Formula; Symmetry; Method; Plasma frequency [eV]
TiSi2SbRhW5; P-4m2; ML-r2SCAN; 3.04